Machine-learning estimates, not calculations

surrogate r2SCAN+rVV10 run on Pnnm OsP2(101) on Im-3 IrP3(100) finished: separation work = 2.49 J m-2